Y₅Hf₆InN₁₄ (P1̄) / ML-TASK / estimated bandgap energy: 1.52 eV
Se₅Si (P2/m) / ML-DFT (r2SCAN) / estimated bandgap energy: 0.77 eV
Lu₄GaTe₃ (P2/c) / ML-DFT (r2SCAN) / estimated bandgap energy: 0.00 eV
Ti₄Ag₄N₃ (P4/mmm) / ML-DFT (r2SCAN) / estimated bandgap energy: 0.00 eV